# Predictions of a model fitted to DFT

With ML-r²SCAN shifted to the HSE06 gap, we obtain for tetragonal BaMg2Hf2O7 in I4/mmm a birefringence value (Δn) at λ = 589 nm of 0.0156.
With ML-r²SCAN+rVV10 shifted to the HSE06 gap, we obtain for Na2Li3TlHgBr8 in P-4m2 a birefringence value (Δn) at λ = 589 nm of 0.043.
Calculations on tetragonal Ag2BeSiTe4 in I-4 (300 K) with ML-r²SCAN yield a thermal-conductivity-weighted median phonon lifetime of 25.4 ps.
Calculations on monoclinic Sr7CuNiMoO15 in C2/c with ML-r²SCAN+U+rVV10 yield a volume magnetization μ0M of 0.023 T.